Machine-learning estimates, not calculations

At the ML-r2SCAN+rVV10 level, cubic La(100)/TaN(10-10) [P-62m] shows a work of separation of 3.64 J/m².

According to ML-r2SCAN+rVV10, Ce(111)/BaO(001) (remark: this method failed a lab check: a work of adhesion's change between two substrates) has a work of separation of 1.31 J/m².

At the ML-r2SCAN+rVV10 level, LuIr2(111)/Sr3P2O8(0001) (remark: this method failed a lab check: work of separation) shows a work of separation of 1.95 J/m².

At the ML-r2SCAN+rVV10 level, LaBi(100)/MoP2(010) shows a work of separation of 1.23 J/m².